Estimates, from a fitted model

# ML-estimated band gap [electronvolts]; ML-estimated bulk modulus [GPa]; ML-estimated highest Γ-point phonon frequency [THz]; ML-estimated CTE [10⁻⁶ K⁻¹]; ML-estimated thermal conductivity [W/(m K)]
Sm<sub>3</sub>InS<sub>5.8</sub>O<sub>0.2</sub>: 2.00 81 11.1 12 1.1
In<sub>0.95</sub>Ga<sub>0.05</sub>N (F-43m, no. 216): 0.98 132 17.7 4.1 44
CuAgPO<sub>3</sub> (P2<sub>1</sub>/c, no. 14): 2.67 63 33.0 14 0.8
FeSBr<sub>3</sub>O<sub>2</sub> (P-1, no. 2): 2.75 14.3 30.2 23 1.5
Pb<sub>2</sub>Ti<sub>3</sub>SrO<sub>9</sub>: 3.30 107 23.3 9 2.0
BeGeP<sub>2</sub>: 1.83 93 18.1 5.1 56
WSe<sub>1.7</sub>S<sub>0.3</sub>: 1.71 53 11.5 8 24
BaCr<sub>0.3</sub>Mo<sub>0.7</sub>O<sub>4</sub>: 3.34 58 28.8 13 2.6